1. Y5Ir2Sn [I4/mcm]: ML-r2SCAN Curie-Weiss temperature θCW 10 K